Neural-network predictions for materials that may not exist (not first-principles results)

Within ML-DFT-r2SCAN, Sn8Ba3Sb8Te8Se9 (P1) is found to have an estimated band gap of 0.51 eV.